Machine-learning estimates for known or invented materials (not calculations):

| Formula | Symmetry | Case | Functional | Remark | Result |
|---|---|---|---|---|---|
| Rh(111) on a Ti-terminated 211 MAX-type Ti₂SC(0001) substrate | - | - | ML-r2SCAN+rVV10 | - | interfacial distance 2.23 Å |
| MgRu₂B₂ | P4/mbm, tetragonal | - | ML-r²SCAN | - | bulk modulus (K) 243 GPa |
| LaSiAs | Cmcm, orthorhombic | - | ML-r2SCAN+rVV10 | - | total solar absorptance of an opaque surface 53.4 % |
| LaPt₂Fe | P6₃/mmc, hexagonal | - | ML-r²SCAN | - | hyperbolic bandwidth 0.000 eV |
| Tl₂Ga₉Cu₂Sb₆ | R-3m, rhombohedral | - | ML-r²SCAN | - | magnetic moment 0.000 μ_B/atom |
| Im-3m Ta(100) on Cmc21 Mg2PN3(100) | - | - | ML-r2SCAN+rVV10 with HSE06 band edges | this method failed a lab check | Φ_Bp 2.89 eV |
| Fr₇SrAl₇H₁₆ | R3m, rhombohedral | - | ML-r²SCAN | - | max. phonon frequency 1740 cm⁻¹ |
| La4Sc6Ti5O25 | C2/c | at 300 K | ML-r²SCAN | - | c-axis lattice thermal conductivity 2.37 W/mK |
| ordered Ba₃.₅Sr₁.₅Ag₄P₅ | C2/c, monoclinic | - | ML-r2SCAN+rVV10 shifted to the HSE06 gap | - | static electronic birefringence 0.215 |
| TlTmSe₂ | R-3m, rhombohedral | - | ML-r2SCAN+rVV10 | - | max. phonon frequency 200 cm⁻¹ |
| Ti₂CoSnSi₂Pt₂ | P-4m2, tetragonal | - | ML-r²SCAN | - | √⟨v_F²⟩ 2.85 ×10⁵ m/s |
| Ba₄MnS₅ | I-4, tetragonal | - | ML-r2SCAN+rVV10 | - | saturation magnetic polarisation J_s 0.014 T |